Estimates, from a fitted model

# ML-estimated highest phonon frequency [cm⁻¹]; ML-estimated polycrystalline Young's modulus [GPa]; ML-estimated atomic volume [Å³]
Cl₆GeRb₂ = 340 17 27
CoF₇ScTl₂ = 540 63 15.8
CdS₄Sb₂ = 330 34 24
Li₃NbO₈ = 870 90 10.3
PrTa₂.₇Nb₀.₃O₉ = 930 230 12.7
Ba3TlCdI6Br3 = 160 24 39
Bi₁.₂Sb₀.₈Te₃ = 150 49 33
Br₅CsGe₂ = 230 19 34
FeO₅Sr₂Y = 680 140 14.5
LaSi₃ = 390 120 19.6
CsCdCO3F = 1500 60 16.0
Lu₄Mn₃O₄ = 500 170 14.5
C₃Co₄ = 790 250 8.7
AuPrSb₂ = 150 80 25
CaCo₃O₁₂Zr₄ = 740 220 11.5
ordered AgSe₀.₅S₁.₅ = 410 29 22
NaVOF4 = 980 37 13.6
LiBr₀.₂₁Cl₀.₇₉ = 230 48 18.2
BaY₀.₂Gd₀.₈Mn₂O₅ = 640 160 13.2
GaAs₀.₂₇P₀.₇₃ = 370 130 21
LiCu2Sn2 = 290 76 18.2
C₆Cs₂FeMnN₆ = 1900 50 18.1
K₂LiSc₀.₉₈Ti₀.₀₂F₆ = 520 69 13.7
Mg0.97Fe0.03O = 460 290 9.4
Mn9Ag9S16 = 330 46 19.5
CrN₂ = 930 602 7.9
NaO₃S = 1200 39 13.4
IrSe3Sr = 220 64 23
Ca₅O₁₂SeSi₂ = 1000 110 13.2
Ga1.12Fe0.88O3 = 710 230 10.3
H₈SbTa [#11] = 2300 26 11.1
CrF₇Li₁₄NO₅ [#14] = 800 110 9.2